Properties predicted by machine learning for known or invented materials:

Calculations on trigonal Sr2CaIn2Ga2Bi3 [P-3m1] with ML-r2SCAN+rVV10 yield an unscreened plasma frequency of 2.48 eV.
Calculations on the HfO2–crystalline Zr3CaN4 interface, interfacial oxygen 7 nm⁻² with ML-r2SCAN meta-GGA (remark: a learned potential made the glass; this method failed a lab check) yield an EWF of 4.04 eV.
With ML-HSE06 + spin-orbit coupling, we obtain for InAs/In0.6875Ga0.3125As0.3125P0.6875 on In0.1875Al0.8125Sb(001) (remark: this method failed a lab check) a CBO (In0.6875Ga0.3125As0.3125P0.6875 − InAs) of 0.30 eV.
With ML-r2SCAN+rVV10, we obtain for P63/mcm Zr5Ge3(10-10) grown on Pnma Sn2S3(101) (remark: this method failed a lab check) a work of separation (WoS) of 2.87 J/m2.
Calculations on tetragonal LiIn2PSe2 [I-4m2] with ML-r2SCAN+rVV10 yield a modulus of elasticity in shear of 19.1 GPa.
With ML-r2SCAN meta-GGA, we obtain for hexagonal WAuP2 [P63/mmc] an average linear thermal expansivity at T = 300 K of 6.6 10⁻⁶/K.
With ML-r2SCAN+rVV10, we obtain for a-Ta–Zr–Sr–O (16.4 at.% Ta, 11 at.% Zr, 4.8 at.% Sr and 67.8 at.% O) (remark: a learned potential made the glass) a formation energy E_f of -3.32 eV per atom.
Calculations on Ni5Ga3 on 3C-SiC(100) with ML-r2SCAN with HSE06 band edges (remark: this method failed a lab check) yield an electron injection barrier of 0.72 eV.
With ML-r2SCAN meta-GGA, we obtain for a-SbTeSe (atomic ratio Sb:Te:Se = 10:12:78) (remark: a learned potential made the glass) a dielectric constant κ (static) of 15.8.
With ML-r2SCAN meta-GGA, we obtain for the Sn_Ti + Ti_Sn antisite pair in triclinic TiSn4Te10 [P-1] (charge: 0) an E_f (close antisite pair) of 0.37 eV.
Calculations on a-Ta–Hf–Si–O (13.7 at.% Ta, 13 at.% Hf, 4.3 at.% Si and 68.9 at.% O) with ML-r2SCAN+rVV10 (remark: a learned potential made the glass) yield an elastic modulus of 103 GPa.
With ML-r2SCANh, we obtain for orthorhombic Sn2ClF3 [Aem2] a low-frequency dielectric constant of 29.1.
With ML-r2SCAN+rVV10, we obtain for amorphous Ti92Fe8 at 3.450 g/cm³ (remark: a learned potential made the glass) a formation energy E_f of 0.31 eV per atom.
With ML-DFT (PBEsol), we obtain for Li3Ga3(TeO6)(AsO4)2 [P321] a bulk modulus B of 79 GPa.
With ML-r2SCAN+rVV10 with HSE06 band edges, we obtain for P63/mmc MgMoN2(10-12) on Ima2 Ca2Al2O5(010) a VBO (MgMoN2 − Ca2Al2O5) of 3.20 eV.
With ML-HSE06 + spin-orbit coupling, we obtain for the AlAsP (P content 12.5%)/InGaSb (In content 43.75%) interface on InP(001) (remark: this method failed a lab check) a VBO (AlAs0.875P0.125 − In0.4375Ga0.5625Sb) of -1.43 eV.
Calculations on tetragonal Ba2Hf4Sb3N2 [I4/mmm] with ML-r2SCAN+rVV10 yield a bulk modulus B of 73 GPa.
Calculations on monoclinic samarium oxycarbonate (Sm2O2(CO3)) [Pm] with ML-r2SCAN meta-GGA yield an electron band mass of 1.30 mₑ.
Calculations on BaIn2Se4 [Cccm] with ML-r2SCAN meta-GGA yield a modulus of elasticity in shear of 15.5 GPa.
With ML-r2SCAN meta-GGA, we obtain for the O_Bi + Bi_O antisite pair in monoclinic PbBi2O4 [C2] (charge: 0) an E_f (close antisite pair) of 4.29 eV.
With ML-r2SCAN meta-GGA, we obtain for orthorhombic Sr2Ca2Al3 [Cmmm] an unscreened plasma frequency of 3.18 eV.
Calculations on Pd on O-terminated diamond(110) with ML-r2SCAN with HSE06 band edges (remark: this method failed a lab check) yield an electron injection barrier of 2.96 eV.
Calculations on tetragonal Al5Ga4Ge [P4/mmm] with ML-r2SCAN meta-GGA yield a modulus of elasticity in shear of 13.1 GPa.
Calculations on CaCu2AgICl4 [C2/m] with ML-HSE06 hybrid DFT yield an estimated band gap E_g of 3.17 eV.
Calculations on monoclinic Dy2MgTiO6 [P21/c] with ML-r2SCAN meta-GGA yield a high-frequency dielectric constant of 4.51.
Calculations on Fm-3m LaBi(100) grown on P42/mnm MgF2(110) with ML-r2SCAN+rVV10 (remark: this method failed a lab check) yield a work of separation (WoS) of 0.57 J/m2.
Calculations on InGaCl4F2 [P1] with ML-r2SCAN+rVV10 yield an effective hole mass of 4.3 mₑ.
Calculations on the Fe(110)–1L-h-BN interface with ML-r2SCAN+rVV10 with HSE06 band edges (remark: this method failed a lab check) yield an electron injection barrier of 2.20 eV.
With ML-r2SCAN+U, we obtain for orthorhombic Pb2ZnMoO6 [Imm2] an electron band mass of 1.79 mₑ.
With ML-r2SCAN+rVV10, we obtain for CaBi2ZrS6 [C2/c] an average LTC at 300 K excluding isotope scattering, from r2SCAN Boltzmann transport calculations of 1.28 W/m·K.
Calculations on trigonal LiLa2Te3 [P-3m1] with ML-r2SCAN+rVV10 yield a bulk modulus B of 40.3 GPa.
With ML-HSEsol, we obtain for orthorhombic Sr2YSnN3 [Pnma] an estimated band gap E_g of 1.66 eV.